ML estimates for possibly hypothetical materials:

triclinic PdTe₇Se₈O₃₂ in #1
functional: ML-HSE06 hybrid DFT
net magnetization: 0.001 μ_B/atom

monoclinic K₂Sc₂IrS₆ in #15
functional: ML-r²SCAN+SOC
CB spin splitting: 0.0 meV

tetragonal RuPt₂ in #139
functional: ML-r2SCAN meta-GGA
CIE L*: 90.6

InGaSb₂(100) [zincblende (110)]/hexagonal MoS₂(0001)
functional: ML-r²SCAN+rVV10 with HSE06 band edges
band offset CBM(film) − CBM(substrate): -0.28 eV

S2H10Cl2N2Pt in P4/mnc
functional: ML-r²SCAN+rVV10 shifted to the HSE06 gap
limiting efficiency of a 0.5-micrometre-thick solar cell based on the direct absorption spectrum: 1.6 %

monoclinic La₂Al₄B₄O₁₅ in #4
functional: ML-r²SCAN shifted to the HSE06 gap
refractive index n (λ = 589 nm): 1.76

trigonal Co₃Ni₄In₂ in #164
functional: ML-r2SCAN meta-GGA
CIE L*: 80.2

tetragonal Ca₂ScPt₇Ge₃ in #119
functional: ML-r2SCAN meta-GGA
cohesive energy per atom: 5.54 eV atom⁻¹

monoclinic K₂TiO₃(SeO₃) in #14
functional: ML-r²SCAN+SOC
CB spin-splitting coefficient α: 0.0000 eV Å

monoclinic FrLa₃GdV₃SiS₁₆ in #15, 300 K
functional: ML-r²SCAN+rVV10
lattice thermal diffusivity: 0.50 mm²/s

CuPd2HfN4 in Pc
functional: ML-r2SCAN meta-GGA
cohesive energy per atom: 4.93 eV atom⁻¹

SrLaY7Mg7Ga8 in P-4m2
functional: ML-r2SCAN meta-GGA
elastic stiffness C12: 27 GPa